Estimates, from a fitted model

Columns: ML-estimated bandgap [eV]; ML-estimated formation enthalpy [eV/atom]; ML-estimated Young's modulus [GPa]
Sr₂CrS₄ 1.09 -1.70 65
Bi1.94La0.06Ga4O9 2.84 -1.90 138
tetragonal Ag₂HgSiTe₄ (space group I4̄2m, no. 121) 0.81 -0.13 36.7
Mg₀.₅Cr₂.₅O₄ 2.90 -2.47 210
Li₃Cr₂P₃O₁₂ 3.45 -2.58 151
K1.9Cs0.1TiO3 4.17 -2.68 63
Pr0.9Gd0.1O2 3.24 -3.37 180
CdBi₄As₄Se 0.47 -0.10 51
Rb₂SiTe₄ 1.52 -0.68 18.4
CsHoTe₂ 2.38 -1.60 43.5
Ti₂Si₃B₂O₁₃ 4.35 -3.01 168
InPPtO₆ 2.67 -1.72 171
Rb2V2ZnO7 3.11 -2.33 40.9
MnPTe₃ 1.33 -0.26 36.8
GdCuOS 2.94 -2.25 116
Br₆Ge₄O 2.80 -0.72 19.2